Estimates, from a fitted model

# ML-estimated average atomic volume [Å^3]
NdB2Zn2 | 14.3
CuMoRbS3 | 22
CeP2RbS6 | 25
As2In6Lu3P7 | 25
Mg3Tl | 23
Ge4Na15 | 28
InH2C2Br3N | 21
Cl4Cu3K2P4S12 | 24
As2Ca2CoO8 | 13.2
V6Cd2H4C4S3O4 | 12.1
BaYbFeMgO5 | 13.2
Ag2Cl6Mo | 23
Ag3EuO8V2 | 13.8
CdO5S2 | 14.9
H7MnO2RuSb8 | 17.2
Cs3NdCr2.97Sc0.03O12 | 19.1
Li6.25PS4O0.6Cl1.4 | 17.4
Ag8Hf3Na12S16 | 21
Ce4Cl5In4 | 27
Ca2Mg | 35
LaVMg2As4 | 22
Cs5CuO2Se | 35
CoFSSr | 16.8
CrH8C4I2O3 | 13.8
Sn3Ta | 23
Pr0.92Zr0.08Si2Ag2 | 19.0
Na2SnF6 | 14.2
Br7H10N3Sc2 | 17.5
BaDyAlCuO5 | 12.5
tetragonal As2InIr2 [I4/mmm] | 17.8
ScFe0.4Ga0.6O3 | 10.9
BaNa2O9Sb3 | 13.0